Formula & Symmetry & System & Method & Remark & Result \\
\hline
Cs2VS3 & Cmcm & - & ML-r²SCAN+rVV10 & - & bulk modulus 24.5 GPa \\
tetragonal AgAlSe$_{2}$(101) contacted by orthorhombic MoGe$_{2}$(001) & - & - & ML-r²SCAN+rVV10 with HSE06 band edges & this method failed a lab check & electron barrier 0.87 eV \\
β-Ga$_{1.5}$Y$_{0.5}$O$_{3}$/β-Al$_{1.25}$In$_{0.5}$Ga$_{0.25}$O$_{3}$ heterojunction on β-Ga$_{2}$O$_{3}$(010) & - & - & an ML model of a dielectric-dependent hybrid+SOC & this method failed a lab check & electron barrier from the first layer into the second -0.08 eV \\
film of Cu(001) on TiO$_{2}$(001) (brookite structure) & - & - & ML-r²SCAN+rVV10 & this method failed a lab check & work of separation 1.13 J/m² \\
monolayer PtSe2 on As(0001) & - & - & ML-r²SCAN+rVV10 & - & unrelaxed work of separation 0.29 J/m² \\
In$_{0.25}$Ga$_{0.75}$As$_{0.125}$Sb$_{0.875}$/In$_{0.3125}$Al$_{0.6875}$As$_{0.75}$Sb$_{0.25}$ heterojunction on GaSb(001) & - & - & ML-HSE06+SOC & this method failed a lab check & hole barrier from the first layer into the second 0.55 eV \\
Li4CuZnGe2 & P-4m2 & (102) surface & ML-r²SCAN+rVV10 & - & surface energy 1.00 J/m² \\
PtTe–monolayer BiOCl interface & - & - & ML-r²SCAN+rVV10 & - & unrelaxed work of separation 0.23 J/m² \\
In0.125Al0.875P/In0.125Al0.0625Ga0.8125As on InP(110) & - & - & ML-HSE06+SOC & this method failed a lab check & electron barrier from the first layer into the second -0.34 eV \\
monoclinic TiTc$_{2}$O$_{6}$ & C2/m & - & ML-HSE & - & electronic permittivity 7.79 \\
β-Ga$_{2}$O$_{3}$(100) contacted by YNi$_{3}$ & - & - & ML-r²SCAN & - & interface energy -2.63 J/m² \\
LiNbS3 & R-3 & - & ML-GW (G₀W₀@HSE06) & - & predicted band gap 2.03 eV \\
PbFCl-type neodymium oxychloride & - & Si substituting for Nd & ML-HSE & further charges may be stable; 4f levels left out & transition level above valence band (+1/0) 3.87 eV \\
tetragonal SnAuRu & I4mm & - & ML-r²SCAN & - & plasma frequency 4.57 eV \\
hexagonal LaCu$_{2}$(10$\bar{1}$0)/orthorhombic AlInN$_{2}$(010) [wurtzite (10-10)] interface & - & - & ML-r²SCAN+rVV10 & this method failed a lab check & work of separation 2.85 J/m² \\
rhombohedral AgAu & R$\bar{3}$m & (0001)-oriented surface & ML-r²SCAN+rVV10 & - & surface energy 1.21 J/m² \\
a-GeO$_{1.063}$N$_{0.624}$ & - & - & ML-r²SCAN & a learned potential made the glass & predicted gap with tail states 2.48 eV \\
rhombohedral Ba$_{2}$BiSbO$_{6}$ & R$\bar{3}$ & La$_{\mathrm{Ba}}$, in the growth that favours it most & ML-r²SCAN with HSE06 band edges & further charges may be stable & formation energy with Fermi level in mid gap 0.64 eV \\
Nb2Ru21B6 & R3m & - & ML-r²SCAN & - & plasma frequency 2.91 eV \\
tetragonal Ti$_{5}$Cr$_{5}$Ni$_{2}$Ir$_{12}$ & P$\bar{4}$2m & - & ML-r²SCAN & - & formation energy -0.57 eV per atom \\
orthorhombic NiSi(001)/rhombohedral TlErS$_{2}$(0001) interface & - & - & ML-r²SCAN+rVV10 & this method failed a lab check & work of separation 0.45 J/m² \\
Mn3Al4Ga2GeRh3 & R-3m & - & ML-r²SCAN, from the Fermi surface & - & mean plasma frequency 3.93 eV \\
SrFe6Ga6 & Immm & (010) surface & ML-RPBE & - & adsorption energy of O by RPBE -0.75 eV \\
Tl-2201 (TBCCO-2201) & I4/mmm & - & ML-r²SCAN & - & shear modulus 39.1 GPa \\
monoclinic P$_{2}$Te$_{2}$O$_{11}$ & C2/m & - & ML-r²SCAN & without LO-TO splitting & highest zone-center phonon 1166 cm⁻¹ \\
tetragonal CoSn$_{2}$(101)/hexagonal Tc(0001) interface & - & - & ML-r²SCAN+rVV10 & this method failed a lab check & work of separation 2.93 J/m² \\
monoclinic Rb$_{8}$Mg$_{3}$Mn$_{3}$I$_{10}$F$_{10}$ & P2$_{1}$ & - & ML-r²SCAN & - & static dielectric constant 7.6 \\
cubic Mg$_{3}$P$_{2}$(100) contacted by tetragonal BaNb$_{7}$O$_{9}$(001) & - & - & ML-r²SCAN+rVV10 with HSE06 band edges & this method failed a lab check & electron barrier 0.78 eV \\
AuLa2O6 & P-4 & - & ML-HSE & - & electron effective mass 7.3 electron masses \\
rhombohedral MnCoCuNiGe$_{4}$ & R$\bar{3}$m & - & ML-r²SCAN & - & plasma frequency 4.07 eV \\
Os4Ir & P42/m & - & ML-r²SCAN & - & formation energy 0.03 eV per atom \\
triclinic Sr$_{2}$Zr$_{3}$Ni$_{4}$O$_{12}$ & P1 & - & ML-PBEsol+U & without LO-TO splitting & highest zone-center phonon 693 cm⁻¹ \\